{"formula": "trigonal Hf₄N₃F₂", "sg": "No. 164", "xc": "ML-r²SCAN", "energy of formation [eV per atom]": -2.3}
{"formula": "Ba3LaAu4", "sg": "P4/mmm", "xc": "ML-r²SCAN", "energy of formation [eV per atom]": -0.8}
{"formula": "Ba2Pd2Si", "sg": "C2/c", "xc": "ML-r²SCAN", "energy of formation [eV per atom]": -0.6}
{"formula": "orthorhombic TiV₄Ir₅", "sg": "No. 51", "xc": "ML-r²SCAN", "energy of formation [eV per atom]": -0.6}